Calculated results with some random noise added

Q: What does approximate HSE06 give for the Ge_Zr-Y_Zr complex in monoclinic ZrO2 [P21/c]?
A: The binding energy with pair and constituents neutral is 0.75 eV.

Q: What does approximate HSE06 give for a nearest-neighbor pair of the carbon vacancy and arsenic at a silicon site in 4H-SiC?
A: The binding energy for As_Si(+1) + v_C(-2) → As_Si–v_C(-1) is 2.92 eV.

Q: What does approximate HSE06 give for Sn on Hf's site next to Sn on Hf's site in monoclinic HfO2 (remark: some electrons of Sn_Hf–Sn_Hf(-4) may be the host's own; the host may rearrange around Sn_Hf–Sn_Hf(-4))?
A: The binding energy for Sn_Hf(-2) + Sn_Hf(-2) → Sn_Hf–Sn_Hf(-4) is -0.76 eV.